| compound | space group | theory | energy difference from the first conduction band to the next with the same spin [eV] |
|---|---|---|---|
| HgMnF6 | I4/mmm | ML-r²SCAN+U | 0.44 |
| Mn$_3$CrO$_6$ (manganese chromium oxide) | R-3 | ML-r²SCAN+U | 0.06 |
| RbNiO2 | C2/m | ML-r²SCAN+U | 0.09 |
| Sr2Co(CO3)F5 | P21/c | ML-r²SCAN+U | 0.01 |
| Tl$_2$NiZrO$_6$ (thallium nickel zirconium oxide) | R3 | ML-r²SCAN+U | 1.61 |
| CaMnGe (calcium manganese germanide) | P4/nmm | ML-r2SCAN meta-GGA | 0.01 |
| Mn$_4$NiO$_8$ (manganese nickel oxide) | P-1 | ML-r²SCAN+U | 0.25 |
| KCuCrF$_6$ (potassium copper chromium fluoride) | Pnn2 | ML-r²SCAN+U | 0.01 |
| HfV$_2$Cr$_2$PtO$_{12}$ | P-1 | ML-r²SCAN+U | 0.05 |
| EuGe3B2Se4S6 | P-1 | ML-r2SCAN meta-GGA | 0.14 |
| NaNi$_2$As$_3$O$_{10}$ | P2$_1$/m | ML-r²SCAN+U | 0.57 |
| K$_5$CrBr$_8$ (potassium chromium bromide) | Cmmm | ML-r²SCAN+U+rVV10 | 0.01 |